Estimates, from a fitted model

Columns: ML-estimated bandgap [eV]; ML-estimated incompressibility [GPa]; ML-estimated point of fusion [K]
Li2Cd3Te4O12, 4.0 42 1000
La0.21Ti1.79O2.28N0.66, 0.34 190 2100
Ca2MnO2Cu2Se2, 1.8 72 1500
CsGdCdS3, 3.5 30 1500
ordered Sn0.5Si0.5O2, 4.9 130 1800
Cs3Ta0.75Nb0.25Se4, 2.5 15 1100
Cu2ScSiS4, 2.4 79 1400
Si1.4C26.6H18N6, 1.7 16 600